ML-r2SCAN meta-GGA predicts that rhombohedral Na$_{3}$CaY$_{3}$Te$_{7}$ (space group R3m, no. 160) has an optical dielectric constant calculated with r2SCAN of 6.5. ML-r2SCAN meta-GGA predicts that YSe (space group Fm-3m) has a B$_{0}$ of 85 GPa. ML-r2SCAN+D4 gives the (10-1) surface of HgAs2S4 (space group C2) an IP of 5.9 eV. ML-r2SCAN meta-GGA predicts that a (102)-oriented surface of orthorhombic Sr$_{3}$LaCu$_{2}$O$_{8}$ (space group Amm2, no. 38) has an E$_{vac}$ − E$_{F}$ of 4.9 eV. ML-r2SCAN meta-GGA predicts that monoclinic Ag$_{2}$IF·H$_{2}$O (space group P2$_{1}$, no. 4) has an effective mass of a hole (m*$_{h}$) of 0.9 m_0. ML-r2SCAN+rVV10 predicts that orthorhombic Sr$_{3}$HgO$_{4}$ (space group Pmmn, no. 59) has a B$_{0}$ of 80 GPa. ML-r2SCAN+rVV10 gives cubic Ir(100) on top of orthorhombic Ba$_{2}$ZnSb$_{2}$(011) (remark: this method failed a lab check) a work per unit area to separate the interface into two free surfaces of 2.6 J/m². ML-r2SCAN meta-GGA gives amorphous Ge37Te42Se21 (remark: a learned potential made the glass) a zero-frequency dielectric constant of 20. an ML model of the study of adsorption in HSE06 (starting from r2SCAN's structures) predicts that a (130)-oriented surface of vanthoffite Na$_{6}$Mg(SO$_{4}$)$_{4}$ has an E$_{ads}$ of H$_{2}$O (HSE06) of -0.9 eV. ML-r2SCAN meta-GGA predicts that amorphous Y77Si16La7 oxide (remark: a learned potential made the glass) has a formation energy of -3.5 eV per atom. an ML model of the study of adsorption in HSE06+D4 (starting from r2SCAN's structures) gives a (01$\bar{1}$3)-oriented surface of trigonal Th$_{3}$NiN$_{2}$ (space group P$\bar{3}$m1, no. 164) a HSE06+D4 adsorption energy of nitrogen of -2.3 eV. ML-r2SCAN+rVV10 gives orthorhombic CaPu$_{3}$Br$_{8}$ (space group Pca2$_{1}$, no. 29) an estimated band-gap energy of 0.0 eV. ML-HSE06 hybrid DFT gives orthorhombic Ba$_{4}$Al$_{6}$WO$_{16}$ (space group Pna2$_{1}$, no. 33) an optical dielectric constant of 2.9. ML-HSE06 + spin-orbit coupling gives the interface of Si$_{0.21875}$Ge$_{0.6875}$Sn$_{0.09375}$ with SiGe (6.25% Ge) on a (110) Ge substrate (remark: this method failed a lab check) a conduction band step from Si$_{0.21875}$Ge$_{0.6875}$Sn$_{0.09375}$ to Si$_{0.9375}$Ge$_{0.0625}$ of -0.4 eV. ML-r2SCAN+rVV10 predicts that Cu(111) on top of VC(110) (rock salt structure) (remark: this method failed a lab check) has a reversible work per unit area to separate the interface into two free surfaces of 3.6 J/m². ML-HSE06 hybrid DFT predicts that Ba7H12Br2 (space group P-6) has an estimated band-gap energy of 4.4 eV. ML-r2SCAN+rVV10 predicts that trigonal Gd$_{2}$Ga$_{2}$V$_{2}$O$_{11}$ (space group P321, no. 150) has an E$_{form}$ of -2.9 eV per atom. ML-r2SCAN meta-GGA gives CoPt on amorphous HfO2 (remark: a learned potential made the glass) an unrelaxed W$_{ad}$ of 1.8 J/m². ML-r2SCAN+rVV10 with HSE06 band edges gives an AlB2-type YSi$_{2}$(10$\bar{1}$0) contact on SnSe(010) [Cmcm] (remark: this method failed a lab check) an electron Schottky barrier of 0.2 eV. ML-r2SCAN meta-GGA gives the Na_Ba + Ba_Na antisite pair in tetragonal BaNaZr$_{2}$F$_{11}$ (space group I4$_{1}$/a, no. 88) (charge: 0) a site-exchange energy for two neighboring atoms of 1.2 eV. ML-r2SCAN on a learned potential's paths predicts that Cu$_{i}$ diffusion in tetragonal Cu$_{2}$InAlS$_{4}$ (space group I$\bar{4}$, no. 82) (ion charge: 1, path: the easiest) has a diffusion barrier of 0.1 eV. ML-r2SCAN with HSE06's shift predicts that glassy Y$_{0.89}$Cr$_{0.07}$Hf$_{0.04}$ (remark: a learned potential made the glass; this method failed a lab check) has an estimated optical band gap E$_{g}$ from the Tauc plot of 2.3 eV. ML-r2SCAN meta-GGA gives PbZn(BO3)2 (space group R-3) an effective mass of electrons of 0.6 m_0. ML-r2SCAN meta-GGA gives Ba4MgGe2N6 (space group Fddd) a B$_{0}$ of 75 GPa.